Surrogate-model predictions for materials that may not exist:

- BeGaSbSe [Pca21], neutral Se vacancy, Se-rich: ML-r2SCAN+rVV10 formation energy 4.0 eV
- Mg6Au5 [Immm], neutral Au vacancy, Au-rich: ML-r2SCAN formation energy 1.1 eV
- Ni9Ga2Al [P4/mmm], neutral Al vacancy, Al-rich: ML-r2SCAN formation energy 3.3 eV
- orthorhombic La3PbO6 [Pmm2], neutral missing O atom, oxygen-rich environment: ML-r2SCAN formation energy 1.4 eV
- orthorhombic Hf4InN2 [Cmcm], neutral missing N atom, nitrogen-rich environment: ML-r2SCAN formation energy 4.0 eV
- La3HfFe5 [P63/mcm], neutral Fe vacancy, Fe-rich: ML-r2SCAN+rVV10 formation energy 0.8 eV
- monoclinic As20H12CuN2O4 [C2/c], neutral missing O atom, oxygen-rich environment: ML-r2SCAN+rVV10 formation energy 2.9 eV
- triclinic C8H6N4OS [P-1], neutral missing C atom, carbon-rich environment: ML-r2SCAN formation energy 0.3 eV
- rhombohedral CmBN2 [R-3c], neutral missing N atom, nitrogen-rich environment: ML-r2SCAN formation energy 4.4 eV
- Pb2ZnO3 [Pnma], neutral Pb vacancy, Pb-rich: ML-r2SCAN formation energy 4.1 eV
- tetragonal NbPdIn5 [P4/mmm], neutral missing Pd atom, palladium-rich environment: ML-r2SCAN formation energy 1.2 eV
- rhombohedral Ca2Ta5C6 [R-3m], neutral missing C atom, carbon-rich environment: ML-r2SCAN formation energy 1.0 eV
- Hf2AsS2 [R-3m], neutral S vacancy, S-rich: ML-r2SCAN formation energy 3.9 eV
- rhombohedral NaScTe2 [R-3m], neutral missing Sc atom, scandium-rich environment: ML-r2SCAN+rVV10 formation energy 6.0 eV
- orthorhombic Rb2GeF6 (rubidium hexafluorogermanate) [Fdd2], neutral missing Rb atom, rubidium-rich environment: ML-r2SCAN formation energy 8.0 eV
- orthorhombic HfCrSi2 [Pbam], neutral missing Hf atom, hafnium-rich environment: ML-r2SCAN formation energy 3.6 eV
- tetragonal Sc4SnSe3 [I4/mmm], neutral missing Sn atom, tin-rich environment: ML-r2SCAN+rVV10 formation energy 2.2 eV
- monoclinic Zr5Sc5Sn4Bi3 [Cm], neutral missing Zr atom, zirconium-rich environment: ML-r2SCAN formation energy 0.8 eV
- monoclinic La3NTeSe [P21/m], neutral missing N atom, nitrogen-rich environment: ML-r2SCAN formation energy 3.5 eV
- hexagonal AlInO3 [P63cm], neutral missing O atom, oxygen-rich environment: ML-r2SCAN formation energy 4.5 eV
- cubic Ti2VW [F-43m], neutral missing W atom, tungsten-rich environment: ML-r2SCAN formation energy 2.6 eV
- RbHgAlSe3 [P21/c], neutral Se vacancy, Se-rich: ML-r2SCAN formation energy 1.6 eV
- Y2MoO6 [P2/c], neutral O vacancy, O-rich: ML-r2SCAN formation energy 4.3 eV
- orthorhombic Ir2Os15RuRh4W17 [Pmmm], neutral missing Os atom, osmium-rich environment: ML-r2SCAN formation energy 2.7 eV